The ML-estimated ΔH_f characteristic of Bi32.57Eu1.5ReO4.43 is -0.34 eV/atom.